Machine-learning estimates for known or invented materials (not simulated directly).

With ML-r²SCAN+rVV10 with HSE06 band edges, we obtain for Pt(001) on YTaO4(−111) (M′-fergusonite structure) an electron barrier of 2.6 eV.

Calculations on Au(111) on Sc2O3(110) (bixbyite structure) with ML-r²SCAN+rVV10 with HSE06 band edges yield an electron barrier of 3.2 eV.

With ML-r²SCAN+rVV10 with HSE06 band edges, we obtain for the wolframite-structured ZnWO4(010)–Ir(001) interface an electron barrier of 0.9 eV.

Calculations on the GeO2(0001) (quartz type)–RuAl(110) interface with ML-r²SCAN+rVV10 with HSE06 band edges yield an electron barrier of 0.5 eV.

With ML-r²SCAN+rVV10 with HSE06 band edges, we obtain for the scheelite-structured PbWO4(001)–Pt(111) interface an electron barrier of 2.2 eV.

With ML-r²SCAN+rVV10 with HSE06 band edges, we obtain for Cd(0001) on Si3N4(10−10) (α-silicon nitride structure) an electron barrier of 3.9 eV.

With ML-r²SCAN+rVV10 with HSE06 band edges, we obtain for the GeO2(110) (rutile type)–Au(001) interface an electron barrier of 0.5 eV.

With ML-r²SCAN+rVV10 with HSE06 band edges, we obtain for CuZn(110) on CaZrO3(001) (orthorhombic perovskite structure) an electron barrier of 1.9 eV.

Calculations on the β-YF3-structured YF3(010)–Nb(110) interface with ML-r²SCAN+rVV10 with HSE06 band edges yield an electron barrier of 3.3 eV.

With ML-r²SCAN+rVV10 with HSE06 band edges, we obtain for the rhombohedral trifluoride-structured AlF3(01−12)–K(110) interface an electron barrier of 1.5 eV.

With ML-r²SCAN+rVV10 with HSE06 band edges, we obtain for the berlinite-structured AlPO4(10−12)–Pt(001) interface an electron barrier of 3.7 eV.

Calculations on the BN(0001) (layered boron nitride type)–Nb(110) interface with ML-r²SCAN+rVV10 with HSE06 band edges yield an electron barrier of 2.6 eV.

Calculations on the rhombohedral perovskite-structured LaAlO3(10−14)–Ni(111) interface with ML-r²SCAN+rVV10 with HSE06 band edges yield an electron barrier of 1.7 eV.

Calculations on the berlinite-structured AlPO4(10−12)–V(110) interface with ML-r²SCAN+rVV10 with HSE06 band edges yield an electron barrier of 2.8 eV.

Calculations on the SiC(10−10) (4H type)–Ni(001) interface with ML-r²SCAN+rVV10 with HSE06 band edges yield an electron barrier of 1.8 eV.

Calculations on the fluorite-structured ThO2(110)–RuAl(110) interface with ML-r²SCAN+rVV10 with HSE06 band edges yield an electron barrier of 2.9 eV.

With ML-r²SCAN+rVV10 with HSE06 band edges, we obtain for the fluorite-structured SrF2(110)–Rh(001) interface an electron barrier of 4.2 eV.

With ML-r²SCAN+rVV10 with HSE06 band edges, we obtain for the zinc blende-structured BAs(110)–Au(001) interface an electron barrier of 1.5 eV.

Calculations on the β-YF3-structured YF3(010)–Pt(001) interface with ML-r²SCAN+rVV10 with HSE06 band edges yield an electron barrier of 4.8 eV.

With ML-r²SCAN+rVV10 with HSE06 band edges, we obtain for the matlockite-structured LaOBr(001)–Ni(111) interface an electron barrier of 1.4 eV.

Calculations on the rock salt-structured LiCl(001)–Ba(110) interface with ML-r²SCAN+rVV10 with HSE06 band edges yield an electron barrier of 1.8 eV.

With ML-r²SCAN+rVV10 with HSE06 band edges, we obtain for the antifluorite-structured Na2O(110)–Mg(0001) interface an electron barrier of 0.1 eV.

With ML-r²SCAN+rVV10 with HSE06 band edges, we obtain for the rock salt-structured KCl(110)–Ni(001) interface an electron barrier of 2.3 eV.

Calculations on the Si3N4(10−10) (α-silicon nitride type)–Ga(010) interface with ML-r²SCAN+rVV10 with HSE06 band edges yield an electron barrier of 3.7 eV.